# Predictions of a model fitted to DFT (not calculations)

- CuRa2O2F (R-3m, rhombohedral): ML-r2SCAN+rVV10 average electron effective mass 0.74 m0
- Zn11Cs8GeSe16 (P1, triclinic): ML-r2SCAN, without spin-orbit coupling, over all directions average electron effective mass 0.82 m0